Estimated by a model fitted to DFT

I4/mmm NbGa3(112) on Fm-3m Ni(100) by ML-predicted r²SCAN+rVV10 -> ideal work of separation 3.94 J/m2
rhombohedral RbNdO2(0001)/zircon-type CaCrO4(100) interface by ML-predicted r²SCAN+rVV10 -> ideal work of separation 0.65 J/m2
Im-3m W(110) on Pnma PdSi(011) by ML-predicted r²SCAN+rVV10 -> ideal work of separation 3.76 J/m2
Pm-3m Ba3SnO(111) on P-3m1 Nd2O3(0001) by ML-predicted r²SCAN+rVV10 (remark: this method failed a lab check: work of separation) -> ideal work of separation 1.2 J/m2
tetragonal InGaAs2(001) [zincblende (100)]/rhombohedral Sr2NBr(10-14) interface by ML-predicted r²SCAN+rVV10 -> ideal work of separation 1.13 J/m2
cubic TiW(110) [bcc (110)]/fcc Cu(111) interface by ML-predicted r²SCAN+rVV10 -> ideal work of separation 4.01 J/m2
tetragonal TiH2(101)/wurtzite-derived Zn2PN3(100) interface by ML-predicted r²SCAN+rVV10 (remark: this method failed a lab check: work of separation) -> ideal work of separation 1.53 J/m2
tetragonal CuAu(001)/cubic FeRh(111) interface by ML-predicted r²SCAN+rVV10 -> ideal work of separation 3.47 J/m2
cubic HfO2(110)/orthorhombic CsS(010) interface by ML-predicted r²SCAN+rVV10 -> ideal work of separation 0.59 J/m2
R-3m Bi(01-12) on Pm-3m YPd3(111) by ML-predicted r²SCAN+rVV10 -> ideal work of separation 1.88 J/m2
cubic LuNiSb(110)/cubic CaSe(100) interface by ML-predicted r²SCAN+rVV10 -> ideal work of separation 0.75 J/m2
cubic ScPd3(110)/tetragonal Zr3Te(110) interface by ML-predicted r²SCAN+rVV10 -> ideal work of separation 4.56 J/m2